Estimates only: a machine-learned model predicted what each named method would give, and no value below is a calculation or measurement. Some random noise has been added.

The estimated HSE06 binding energy for a pair of adjacent defects in rutile GeO2 comprising one Y atom in place of a host Ge atom and a single Li interstitial (remark: all defects neutral) is about 3.87 eV.
System: a single B atom replacing Si and substitutional Co on the Si site side by side in SiGe, ordered as zinc blende (the real alloy is random); functional: estimated HSE06; pair binding strength (energy by which the neutral pair lies below its separate neutral constituents): 0.19 eV.
Result for Au(111) on Ta3N5(011) (pseudobrookite structure) with 4.5 atoms of B per square nanometre trapped beneath the film (remark: not checked against measurements), estimated r2SCAN level, relaxed separation energy per unit area: 0.80 J/m².
Based on estimated HSE06, the interstitial detachment energy (cost of moving the added interstitial far from the cluster, all species neutral) for the Fe interstitial bound to a vacancy decorated with three B on adjacent substitutional sites in Si is estimated at 3.02 eV.
The work of separation (relaxed, with the impurity staying on whichever surface gives the lower energy) for K(110) deposited over 5.5 atoms/nm² of S on YB6(111) (calcium hexaboride structure) (remark: not checked against measurements), according to estimated r2SCAN, is 0.3 J/m².
According to estimated r2SCAN, the dopant segregation energy for an interstitial Pd atom placed at the NbAl3 (D022)-on-Si(111) interface (remark: an idealized interface) equals -2.4 eV.
With exchange and correlation described by estimated r2SCAN+rVV10, the work of adhesion (energy per area to part the interface into relaxed surfaces, leaving the impurity where the energy is lower) for the Ni(001)/TiO2-ended cubic perovskite-type SrTiO3(001) interface after the addition of 6.6 atoms/nm² of C (remark: this method failed a lab check: a work of adhesion's change between two substrates) is 1.1 J/m².
For a vacancy whose nearest neighbours include one Ga and two N in germanium, the cluster binding energy (isolated neutral vacancy and dopants minus the neutral cluster) expected from estimated HSE06 is about 4.3 eV.
Estimated HSE06 predicts the total cluster binding energy for the vacancy-dopant cluster C2AlV in silicon (remark: all defects neutral) to be 1.8 eV.
